Estimated by a model fitted to DFT

Crystal & Functional & Remark & Ideal work of separation (W$_{sep}$) [J m⁻²] \\
\hline
film of MgPd(100) (Pm-3m) on ScPt(110) (Pm-3m) & ML-estimated r2SCAN+rVV10 & - & 3.12 \\
film of BaAg$_5$(0001) (P6/mmm) on GaSe(0001) (P6$_3$/mmc) & ML-estimated r2SCAN+rVV10 & this method failed a lab check: work of separation & 0.57 \\
film of SrMg(110) (Pm-3m) on BaSnO$_3$(100) (Pm-3m) & ML-estimated r2SCAN+rVV10 & this method failed a lab check: work of separation & 2.48 \\
film of Nb(110) (Im-3m) on CaZrO$_3$(001) (Pnma) & ML-estimated r2SCAN+rVV10 & this method failed a lab check: work of separation & 2.09 \\
film of TaGe$_2$(10-10) (P6$_2$22) on ZrRu(100) (Pm-3m) & ML-estimated r2SCAN+rVV10 & - & 4.17 \\
Fm-3m Pd(100) on P4/nmm BaHCl(101) & ML-estimated r2SCAN+rVV10 & this method failed a lab check: work of separation & 1.41 \\
film of Nb$_3$Au(110) (Pm-3n) on In$_2$O$_3$(110) (Ia-3) & ML-estimated r2SCAN+rVV10 & this method failed a lab check: work of separation & 3.78 \\
film of HfC(100) (Fm-3m) on MgAl$_2$C$_2$(10-11) (P-3m1) & ML-estimated r2SCAN+rVV10 & this method failed a lab check: work of separation & 2.38 \\
Fm-3m TiC(100) on P-43m Cu3NbS4(110) & ML-estimated r2SCAN+rVV10 & this method failed a lab check: work of separation & 0.9 \\
Fd-3m LiGa(100) on Fm-3m NaCl(100) & ML-estimated r2SCAN+rVV10 & this method failed a lab check: work of separation & 0.3 \\
film of PtS(101) (P4$_2$/mmc) on SrIn$_2$P$_2$(0001) (P6$_3$/mmc) & ML-estimated r2SCAN+rVV10 & - & 1.8 \\
film of In(001) (I4/mmm) on Au(100) (Fm-3m) & ML-estimated r2SCAN+rVV10 & - & 2.04 \\
film of TaSi$_2$(0001) (P6$_4$22) on GeSb$_2$Te$_4$(0001) (R-3m) & ML-estimated r2SCAN+rVV10 & this method failed a lab check: work of separation & 1.01 \\
film of Hf$_2$S(10-12) (P6$_3$/mmc) on Pd$_2$Si(10-10) (P-62m) & ML-estimated r2SCAN+rVV10 & - & 3.97 \\
film of NbPd$_3$(001) (I4/mmm) on LaGa$_2$(10-12) (P6/mmm) & ML-estimated r2SCAN+rVV10 & - & 2.83 \\
Pnma PtSi(011) on R-3c Zr3O(10-11) & ML-estimated r2SCAN+rVV10 & - & 3.53 \\